All values below are estimates from a machine-learned model of what the named method would give, not calculations or measurements. Some random noise has been added.

Checked the ML-r2SCAN meta-GGA interfacial segregation energy (energy at the preferred interface site, taking the semiconductor interior as zero) for Li at an interstitial site placed at the tantalum hemicarbide-on-germanium(111) interface (remark: an idealized interface) and got -0.4 eV.
For an interstitial Hf atom located at the silicon(001)/La₅Si₃ boundary (remark: an idealized interface), the segregation energy per atom (most stable interface position minus a position inside the semiconductor) expected from ML-r2SCAN meta-GGA is -1.75 eV.
Evaluating the segregation energy per dopant atom for an extra O atom between lattice sites placed at the amorphous ErLaO₃-on-silicon(001) interface (remark: an idealized interface; a learned potential made the glass) with ML-r2SCAN meta-GGA gives -1.54 eV.
For the amorphous In₀.₉P₀.₁O₁.₆/silicon(001) heterointerface hosting As on the Si sublattice (remark: an idealized interface; a learned potential made the glass), the interfacial segregation energy expected from ML-r2SCAN meta-GGA is about -0.7 eV.
